The numbers that follow are not calculations or measurements: all are machine-learned estimates of what the specified method would give. Some random noise has been added.

The predicted full dissociation energy (cost of separating the cluster into a vacancy and individual dopants, all neutral) for the vacancy-centred Te2S2V cluster in diamond-cubic Ge (Fd-3m), using surrogate hybrid DFT (HSE06), is 9.19 eV.
Estimated total binding energy (neutral cluster relative to all its separate neutral parts, positive if bound) for the vacancy-centred SnCV cluster in α-Ge (surrogate hybrid DFT (HSE06)): 0.6 eV.
Surrogate hybrid DFT (HSE06) puts the pairing energy for neutral defects (isolated defects minus complex) for the carbon-zinc pair (C(Ge)–Zn(Ge)) in diamond-cubic germanium (Fd-3m) at about 0.6 eV.
Next is the dopant-decorated vacancy SiAl3V in diamond-cubic Ge (Fd-3m) (remark: all defects neutral), where surrogate hybrid DFT (HSE06) puts the cumulative binding energy at about 1.2 eV.
Applied to an interstitial Mo atom attached to a single NV defect in silicon, surrogate hybrid DFT (HSE06) gives the trapping energy (energy released when the neutral cluster binds one more neutral interstitial) as about 3.1 eV.
Evaluating the complex binding energy (positive means attraction) for neutral pair from neutral constituents for interstitial Co next to interstitial Zr in diamond cubic Si (Fd-3m) with surrogate hybrid DFT (HSE06) gives 1.6 eV.
Entry for Cu at an interstitial site adjacent to substitutional Hf in diamond-cubic Ge: surrogate hybrid DFT (HSE06) binding energy of the complex (neutral pair from neutral constituents, energy cost of separating the pair) = 1.05 eV.
